{"compound": "SrPb2In2O8", "space_group": "P21/m", "method": "ML-r2SCAN meta-GGA", "electron polaron binding [meV]": 68}
{"compound": "SrCrO₂", "space_group": "P2₁", "method": "ML-r2SCAN meta-GGA", "electron polaron binding [meV]": 129}
{"compound": "LaMg₂H₇", "space_group": "P4₁2₁2", "method": "ML-r2SCAN meta-GGA", "electron polaron binding [meV]": 241}
{"compound": "Ga₂SnS", "space_group": "I-42d", "method": "ML-r2SCAN meta-GGA", "electron polaron binding [meV]": 2}
{"compound": "Sr₃InRhO₆", "space_group": "R-3c", "method": "ML-r2SCAN meta-GGA", "electron polaron binding [meV]": 84}
{"compound": "SrBiAlB₂O₇", "space_group": "Cmm2", "method": "ML-r2SCAN meta-GGA", "electron polaron binding [meV]": 212}
{"compound": "ScCuSeS", "space_group": "P3m1", "method": "ML-r2SCAN meta-GGA", "electron polaron binding [meV]": 36}
{"compound": "RaZn₂Si₂O₇", "space_group": "Cmcm", "method": "ML-r2SCAN meta-GGA", "electron polaron binding [meV]": 123}
{"compound": "ScPS₄", "space_group": "P2₁/c", "method": "ML-r²SCAN+rVV10 and r²SCAN", "electron polaron binding [meV]": 57}
{"compound": "La₁₈Bi₂As₆Se₁₅O₂₄", "space_group": "R3", "method": "ML-r2SCAN meta-GGA", "electron polaron binding [meV]": 101}
{"compound": "LiMn2Cr3O8", "space_group": "R3m", "method": "ML-r2SCAN meta-GGA", "electron polaron binding [meV]": 111}
{"compound": "Sn₃Ge₅S₁₂", "space_group": "P2₁", "method": "ML-r2SCAN meta-GGA", "electron polaron binding [meV]": 54}
{"compound": "SrBrCl", "space_group": "P4/nmm", "method": "ML-r2SCAN meta-GGA", "electron polaron binding [meV]": 84}
{"compound": "Ag2CdGeS4", "space_group": "Pmn21", "method": "ML-r2SCAN meta-GGA", "electron polaron binding [meV]": 13}
{"compound": "Rb3AcVAsO8", "space_group": "P-3m1", "method": "ML-r2SCAN meta-GGA", "electron polaron binding [meV]": 264}
{"compound": "BaCaMgAl₆O₁₂", "space_group": "P-1", "method": "ML-r2SCAN meta-GGA", "electron polaron binding [meV]": 152}